Properties predicted by machine learning (not simulated directly):

ML-r2SCAN+rVV10 run on AsGeSiP (Pmn2₁) finished: static dielectric constant ε0 = 11
ML-r2SCAN+U and HSE06 run on FeCaLuBaO₅ (Cm) finished: static dielectric constant ε0 = 21